Machine-learning estimates, not calculations

According to ML-estimated r²SCAN+rVV10, P63/mmc PtSn(10-10) on Fddd BaAu2P4(001) (remark: this method failed a lab check: work of separation) has a separation work of 1.42 J/m².